Task: estimate the ML-r²SCAN result for CuPd<sub>14</sub>W in P4/mmm.
Answer: phonon-limited resistivity at 300 K 21.5 μΩ cm

Q: What does ML-PBEsol give for Be<sub>2</sub>TiTa<sub>7</sub>B<sub>14</sub> in Pm?
A: The phonon-limited resistivity at 300 K is 10.7 μΩ cm.

Q: What does ML-r²SCAN give for HfNiB4 in Pbam?
A: The phonon-limited resistivity at 300 K is 29.0 μΩ cm.

Q: What does ML-r²SCAN give for Ti4HgN2 in Cmcm?
A: The phonon-limited resistivity at 300 K is 37.0 μΩ cm.